Surrogate-model predictions

We ran surrogate hybrid DFT (HSE06) on a vanadium-on-silicon substitution paired with an aluminum-on-carbon substitution in 4H-carborundum (remark: shallow levels aren't counted) and found that its (0/−1) defect level below the bottom of the conduction band is 1.02 eV.
When Mn on Ga's site next to Mn on Ga's site in wurtzite GaN [P63mc] is calculated with estimated hybrid DFT (HSE06) (remark: shallow levels aren't counted), the (+1/0) defect level below the bottom of the conduction band is 2.35 eV.
We ran surrogate hybrid DFT (HSE06) on the O_i-F_O complex in bixbyite indium sesquioxide (remark: shallow levels aren't counted) and found that its (+2/+1) defect level below the bottom of the conduction band is 2.12 eV.
When the F_i-As_O complex in C-type yttrium(III) oxide is calculated with surrogate hybrid DFT (HSE06) (remark: shallow levels aren't counted), the (+3/+2) defect level below the bottom of the conduction band is 4.25 eV.
When the Si_La-Mg_Al complex in rhombohedral lanthanum aluminum oxide is calculated with surrogate hybrid DFT (HSE06) (remark: shallow levels aren't counted), the (+2/+1) defect level below the bottom of the conduction band is 5.13 eV.
When C on Hf's site next to Lu on Hf's site in monoclinic HfO2 [P21/c] is calculated with surrogate hybrid DFT (HSE06) (remark: shallow levels aren't counted), the (+1/0) defect level below the bottom of the conduction band is 4.98 eV.
When the P_O-Li_Al complex in α-aluminium oxide [R-3c] is calculated with ML-hybrid DFT (HSE06) (remark: shallow levels aren't counted), the (+1/0) defect level below the bottom of the conduction band is 5.1 eV.